# Estimates from a network trained on simulations for possibly hypothetical materials

- WF$_{6}$ in P2$_{1}$/c: ML-r2SCAN and r2SCAN+rVV10 electronic permittivity 2.34
- KAg2SbS3 in P-1: ML-r2SCAN and r2SCAN+rVV10 electronic permittivity 6.12
- Sb$_{2}$C$_{2}$O$_{7}$ in P-6m2: ML-r2SCAN electronic permittivity by r2SCAN 3.70
- Sr3MoO6 in Fm-3m: ML-HSE06 electronic permittivity 3.83